ScTiBr5Cl5 (Pbam), (010) slab, from the bulk band edges
functional: ML-r2SCAN+rVV10
ionization potential: 6.99 eV

Ni2MoO6 (P-3), neutral vacant O site, O-rich
functional: ML-r2SCAN+U
formation energy: 1.19 eV